Surrogate-model predictions for known or invented materials.

ML-DFT-r2SCAN run on amorphous SiO2/HfO2 with an oxide layer of 75% Nd and 25% Bi (remark: a learned potential made the glass; this method failed a lab check; the HfO2 is largely crystalline) finished: threshold voltage shift = -0.657 V
ML-r2SCAN+rVV10 run on Hg₂In₂Se (#166), (11-20) surface finished: surface energy γ = 0.49 J m⁻²